We used a machine-learned model to estimate what the named method would give for every value below; these are not calculations or measurements. Some random noise has been added.

Evaluating the relaxed work of separation (impurity left on the energetically preferred surface) for the interface between Bi(0001) and TaN-ended tungsten carbide-type TaN(10-11) containing O at an areal density of 6.9 nm^-2 (remark: not checked against measurements) with ML-estimated r2SCAN gives about 0.0 J/m2.
Our ML-estimated r2SCAN estimate of the relaxed work of separation (cost per unit area of detaching the film, with the impurity on the more favourable face) for Bi(0001) on GaN(10-10) (wurtzite structure) with a sheet density of 3.0e14 H atoms per cm² where the two meet (remark: not checked against measurements) is 0.36 J/m2.
In the ML-estimated r2SCAN description of the Sc interstitial at the Si(001) face beneath a layer of La5Si3 (relaxed from COD 1531377) (remark: an idealized interface), the best-site segregation energy (interface minus semiconductor interior) is -1.6 eV.
Within the ML-estimated HSE06 approximation, the pairwise binding energy for one P atom in place of a host Si atom paired with interstitial Pd at nearest-neighbour distance in SiGe, ordered as zinc blende (the real alloy is random) (remark: all defects neutral) takes the value about 0.7 eV.
With exchange and correlation described by ML-estimated HSE06, the defect binding energy (pair and separate parts all uncharged, positive means bound) for a single Pd interstitial and an interstitial O atom in adjacent positions in the Ge lattice is 0.57 eV.
Density functional theory with ML-estimated HSE06 puts the neutral-pair binding energy for a defect pair in crystalline InGaZnO4, with Ga and Zn ordered in rows with Ba substituting for Zn next to a single Li interstitial at 1.1 eV.
